These calculated values have been blurred a little, so none is exact.

According to approximate hybrid DFT (HSE06), the conduction band offset (In0.5Ga0.5As relative to InP) for the interface of In0.5Ga0.5As grown on (001) InP equals -0.3 eV.
Applied to the interface of Si0.5Ge0.5 on Ge(001) (remark: the alloy is an ordered stand-in), approximate hybrid DFT (HSE06) gives the conduction band offset (Si0.5Ge0.5 relative to Ge) as -0.19 eV.
At the approximate hybrid DFT (HSE06) level, the conduction band offset (In0.5Ga0.5P relative to GaAs) for the interface of In0.5Ga0.5P grown on (001) GaAs is 0.12 eV.
Evaluating the conduction band offset (AlN relative to GaN) for the interface of AlN grown on (0001) GaN with approximate hybrid DFT (HSE06) gives about 1.55 eV.
Based on approximate hybrid DFT (HSE06), the conduction band offset (Ge relative to Si) for the Ge-on-Si(001) heterointerface is estimated at about 0.28 eV.
When the Si0.75Ge0.25-on-Si(001) heterojunction (remark: the alloy is an ordered stand-in) is treated with approximate hybrid DFT (HSE06), the conduction band offset (Si0.75Ge0.25 relative to Si) is -0.1 eV.
